Within ML-HSE06 + SOC, Al0.375Ga0.625As/Al0.3125Ga0.6875P on AlAs0.3125Sb0.6875(001) (remark: this method failed a lab check) is found to have a conduction band offset ΔE_c (positive if lower in Al0.375Ga0.625As) of -0.1 eV.
Within ML-r2SCAN+rVV10, U3PaRb4S8(10-11) (R-3m, No. 166) is found to have a work function of 2.4 eV.